Estimates for ideal, clean interfaces

According to estimated r2SCAN+rVV10, hexagonal CdS(11-20) covered by TiSi₂(001) [Cmcm] (remark: this method failed a lab check: work of separation) has a work of separation of 0.88 J/m².
According to estimated r2SCAN+rVV10, P63/mcm Sc5Si3(10-10) on Pm-3m FeCo(110) has a work of separation of 4.18 J/m².
At the estimated r2SCAN+rVV10 level, cubic TlBr(110) covered by cubic CoGa(110) (remark: this method failed a lab check: work of separation) shows a work of separation of 0.65 J/m².
At the estimated r2SCAN+rVV10 level, P6/mmm ZrB2(10-11) on P63/mmc WS2(0001) (remark: this method failed a lab check: work of separation) shows a work of separation of 0.65 J/m².